Cl4Cr (space group P4_2/mnm); ML-r²SCAN+U+rVV10 and HSE06; highest polar LO phonon frequency: 441 cm^-1